Within ML-r²SCAN and r²SCAN+rVV10, Ba3PtSe2 (space group Immm, No. 71) is found to have an ε∞ of 5.93.
Within ML-hybrid DFT (HSE06), Zr11SbO24 (space group P-1, No. 2) is found to have an ε∞ of 4.66.
Rb2K3TcO6 (space group C2/m, No. 12) was studied in ML-DFT (r2SCAN), where its ε∞ (r2SCAN) equals 3.80.
CuNiH9C13N3O4 (space group P-3) was studied in ML-DFT (r2SCAN), where its ε∞ (r2SCAN) equals 3.12.
Within ML-hybrid DFT (HSE06), CuS4O13 (space group C2/c, No. 15) is found to have an ε∞ of 2.45.
Li3P (space group P-4n2, No. 118) was studied in ML-DFT (r2SCAN), where its ε∞ equals 6.60.
Within ML-DFT (r2SCAN), Ge3Te2SeO12 (space group Cmm2, No. 35) is found to have an ε∞ of 4.43.
Within ML-hybrid DFT (HSE06), YMg3P3 (space group P6_3/mmc, No. 194) is found to have an ε∞ of 7.82.
Na3Nd(CO3)3 (space group Ama2, No. 40) was studied in ML-hybrid DFT (HSE06), where its ε∞ equals 2.48.
Within ML-hybrid DFT (HSE06), Rh2Ti2O5Se2 (space group C2/m, No. 12) is found to have an ε∞ of 8.7.
Within ML-DFT (r2SCAN), Ag2CuO4 (space group P21) is found to have an ε∞ of 14.2.
RbHoS2 (space group R-3m, No. 166) was studied in ML-r²SCAN and r²SCAN+rVV10, where its ε∞ equals 4.50.
RbK2Br3 (space group P21) was studied in ML-DFT (r2SCAN), where its ε∞ (r2SCAN) equals 2.43.
Cs4RaPa2I11Cl3 (space group P2_1, No. 4) was studied in ML-DFT (r2SCAN), where its ε∞ (r2SCAN) equals 3.40.
Within ML-DFT (r2SCAN), Li2O (space group Fm-3m, No. 225) is found to have an ε∞ of 2.70.
Within ML-hybrid DFT (HSE06), ordered Ga2.5Al7.5O13 (space group R-3m, No. 166) is found to have an ε∞ of 3.34.
Within ML-hybrid DFT (HSE06), LaCeY2CuPSe6 (space group R-3c, No. 167) is found to have an ε∞ of 8.5.
Within ML-DFT (r2SCAN), RbTaF6 (space group R-3, No. 148) is found to have an ε∞ (r2SCAN) of 2.08.
Within ML-DFT (r2SCAN), Sr6PdO8 (space group Fm-3m, No. 225) is found to have an ε∞ of 3.86.
HgBe2Te3 (space group Cmc21) was studied in ML-r²SCAN and r²SCAN+rVV10, where its ε∞ equals 8.3.
BiMgTaO5 (space group Pbca, No. 61) was studied in ML-hybrid DFT (HSE06), where its ε∞ equals 4.37.
Within ML-DFT (r2SCAN), Zn5In2Ni2S10 (space group P1) is found to have an ε∞ of 6.59.
RbF (space group Pbcm, No. 57) was studied in ML-r²SCAN and r²SCAN+rVV10, where its ε∞ equals 2.12.
Within ML-HSEsol, MgTe2 (space group Pa-3, No. 205) is found to have an ε∞ of 8.3.